# Learned estimates of DFT results for real and hypothetical materials

We ran ML-HSE06 on a learned potential's paths on La migration by the interstitial mechanism in LaTcO5 [I41/amd] (charge: 2, path: the easiest) and found that its migration energy ΔEm is 0.66 eV. When magnesium diffusion via vacancies in rhombohedral Sr3Mg2In7 [R-3m, No. 166] (path: the easiest) is calculated with ML-r2SCAN on a learned potential's paths, the migration energy ΔEm is 0.91 eV.